ML estimates for materials that may not exist (not calculations)

the gallium beryllium silicide Ga3BeSi4 (space group P4/mmm) was studied in ML-GGA-PBEsol, where its bulk modulus B equals 81 GPa.
Within ML-HSE06 hybrid DFT, a missing Li atom (v_Li) in lithium arsenide LiAs (space group P21/c) (remark: further charges may be stable) is found to have a (0/-) level relative to the valence band maximum of 0.03 eV.
β-Ga2O3/β-Al1.25Ga0.75O3 on β-In0.25Ga1.75O3(010) was studied in an ML model of a dielectric-dependent hybrid with spin–orbit coupling (remark: this method failed a lab check), where its valence band offset of β-Ga2O3 with respect to β-Al1.25Ga0.75O3 equals 0.08 eV.
A (10-11)-oriented surface of cesium thulium sulfide CsTmS2 (space group R-3c) was studied in ML-r2SCAN meta-GGA (remark: 4f levels left out), where its VBM depth below vacuum equals 4.14 eV.
Within ML-r²SCAN+rVV10, amorphous Si72Hf17La11 oxide (remark: a learned potential made the glass) is found to have a Young's modulus (Y) of 71 GPa.
Within ML-r²SCAN+rVV10 with HSE06 band edges, MoSe2(0001)/Ac2O3(0001) is found to have a valence band offset of MoSe2 with respect to Ac2O3 of 0.73 eV.
Within ML-r²SCAN with HSE06 band edges, a Cl substitutional on S (Cl_S) in La5O2NS4 (space group C2/m) (remark: further charges may be stable) is found to have a (+/0) level relative to the valence band maximum of 2.20 eV.
ScAsO4 (space group I41md) (temperature: 300) was studied in ML-r2SCAN meta-GGA, where its isotope-pure κph at T = 300 K, averaged over directions (BTE, r2SCAN) equals 7.7 W/m-K.